Predictions of a model fitted to DFT (not calculations).

## β-SiB₃(100)/cubic Rb₂S(110) heterointerface
ML-r2SCAN+rVV10 with HSE06 band edges results
VBO (SiB₃ relative to Rb₂S): 1.22 eV

## cubic AlP(110)/perovskite GdScO₃(100) heterointerface
ML-r2SCAN+rVV10 with HSE06 band edges results
remark: 4f levels left out
VBO (AlP relative to GdScO₃): 2.45 eV

## rock-salt NaI(100)/cubic SiC₂N₄(110) heterointerface
ML-r2SCAN+rVV10 with HSE06 band edges results
VBO (NaI relative to SiC₂N₄): 0.96 eV

## tetragonal HgCdTe₂(001) [zincblende (100)]/Ruddlesden-Popper Ca₃Ti₂O₇(100) heterointerface
ML-r2SCAN+rVV10 with HSE06 band edges results
VBO (HgCdTe₂ relative to Ca₃Ti₂O₇): 1.62 eV

## cubic K₂Se(111)/rhombohedral Al₄C₃(0001) heterointerface, lattice match 2
ML-r2SCAN+rVV10 with HSE06 band edges results
VBO (K₂Se relative to Al₄C₃): -0.52 eV

## cubic C(111)/hexagonal BaAgSb(101̄0) heterointerface
ML-r2SCAN+rVV10 with HSE06 band edges results
VBO (C relative to BaAgSb): -1.80 eV

## tetragonal BaHI(001)/cubic GeTe(111) heterointerface
ML-r2SCAN+rVV10 with HSE06 band edges results
VBO (BaHI relative to GeTe): -1.84 eV

## tetragonal CaMoO₄(001)/cubic BaSnO₃(100) heterointerface
ML-r2SCAN+rVV10 with HSE06 band edges results
VBO (CaMoO₄ relative to BaSnO₃): -1.60 eV

## columbite CaNb₂O₆(100)/hexagonal BaAgP(0001) heterointerface
ML-r2SCAN+rVV10 with HSE06 band edges results
VBO (CaNb₂O₆ relative to BaAgP): -4.54 eV

## F-43m GaAs(111)B on I4/mmm Bi2O2Se(112)
ML-r2SCAN+rVV10 with HSE06 band edges results
VBO (GaAs relative to Bi₂O₂Se): 1.23 eV

## C2/m Ga2O3(100) on I-42d CuAlTe2(001), fit 2
ML-r2SCAN+rVV10 with HSE06 band edges results
VBO (Ga₂O₃ relative to CuAlTe₂): -1.81 eV

## Fm-3m NaF(100) on C2/m BiSe2(10-1)
ML-r2SCAN+rVV10 with HSE06 band edges results
VBO (NaF relative to BiSe₂): -3.57 eV

## tetragonal ZnSiAs₂(100)/zircon-type TaBO₄(110) heterointerface
ML-r2SCAN+rVV10 with HSE06 band edges results
VBO (ZnSiAs₂ relative to TaBO₄): 4.03 eV

## cubic GeTe(111)/orthorhombic Rb₂PtS₂(011) heterointerface
ML-r2SCAN+rVV10 with HSE06 band edges results
VBO (GeTe relative to Rb₂PtS₂): 0.89 eV

## SiO₂(100) [P4₁2₁2]/orthorhombic BaTiO₃(100) heterointerface
ML-r2SCAN+rVV10 with HSE06 band edges results
VBO (SiO₂ relative to BaTiO₃): -1.19 eV

## Fm-3m Li2O(111) on Pmn21 AgCu2PS4(010)
ML-r2SCAN+rVV10 with HSE06 band edges results
VBO (Li₂O relative to AgCu₂PS₄): 0.27 eV

## scheelite-type HfGeO₄(112)/trigonal SiO₂(101̄0) heterointerface, lattice match 2
ML-r2SCAN+rVV10 with HSE06 band edges results
VBO (HfGeO₄ relative to SiO₂): 0.45 eV

## rhombohedral BiFeO₃(112̄0)/cubic BaSnO₃(100) heterointerface
ML-r2SCAN+rVV10 with HSE06 band edges results
VBO (BiFeO₃ relative to BaSnO₃): 0.76 eV

## R-3m CuGaO2(01-12) on Pnma Ca3SiO(110), fit 2
ML-r2SCAN+rVV10 with HSE06 band edges results
VBO (CuGaO₂ relative to Ca₃SiO): -2.24 eV

## rhombohedral KDyS₂(101̄4)/monoclinic V₂Se₉(110) heterointerface
ML-r2SCAN+rVV10 with HSE06 band edges results
remark: 4f levels left out
VBO (KDyS₂ relative to V₂Se₉): -0.46 eV

## chalcopyrite ZnSnSb₂(101)/hexagonal MoSe₂(0001) heterointerface
ML-r2SCAN+rVV10 with HSE06 band edges results
VBO (ZnSnSb₂ relative to MoSe₂): 0.86 eV

## tetragonal LaOCl(001)/trigonal La₂O₃(011̄1) heterointerface, lattice match 2
ML-r2SCAN+rVV10 with HSE06 band edges results
VBO (LaOCl relative to La₂O₃): -1.47 eV

## α-Bi₂Ti₄O₁₁(100)/cubic SrTiO₃(110) heterointerface, lattice match 3
ML-r2SCAN+rVV10 with HSE06 band edges results
VBO (Bi₂Ti₄O₁₁ relative to SrTiO₃): 0.08 eV

## hexagonal MoS₂(0001)/cubic CeO₂(110) heterointerface, lattice match 2
ML-r2SCAN+rVV10 with HSE06 band edges results
VBO (MoS₂ relative to CeO₂): 0.54 eV

## rhombohedral Bi₂Te₃(0001)/cubic ScNiSb(110) heterointerface
ML-r2SCAN+rVV10 with HSE06 band edges results
VBO (Bi₂Te₃ relative to ScNiSb): -0.90 eV

## cubic CuI(110)/cubic ZnS(111)B heterointerface, lattice match 2
ML-r2SCAN+rVV10 with HSE06 band edges results
VBO (CuI relative to ZnS): 1.17 eV

## rhombohedral LaAlO₃(112̄0)/hexagonal Ba₄Ta₂O₉(0001) heterointerface
ML-r2SCAN+rVV10 with HSE06 band edges results
VBO (LaAlO₃ relative to Ba₄Ta₂O₉): -1.73 eV

## cubic MgSe₂(100)/monoclinic Ba₃P₁₄(010) heterointerface
ML-r2SCAN+rVV10 with HSE06 band edges results
VBO (MgSe₂ relative to Ba₃P₁₄): 0.21 eV

## orthorhombic InI(111)/hexagonal MoSe₂(0001) heterointerface
ML-r2SCAN+rVV10 with HSE06 band edges results
VBO (InI relative to MoSe₂): 0.61 eV

## cubic SrN₂O₆(100)/orthorhombic Bi₂TeO₆(010) heterointerface
ML-r2SCAN+rVV10 with HSE06 band edges results
VBO (SrN₂O₆ relative to Bi₂TeO₆): -1.15 eV

## trigonal La₂O₂S(0001)/hexagonal K₃Sb(101̄0) heterointerface
ML-r2SCAN+rVV10 with HSE06 band edges results
VBO (La₂O₂S relative to K₃Sb): -2.45 eV

## monoclinic Ta₂O₅(110)/trigonal HfS₂(0001) heterointerface, lattice match 2
ML-r2SCAN+rVV10 with HSE06 band edges results
VBO (Ta₂O₅ relative to HfS₂): 0.00 eV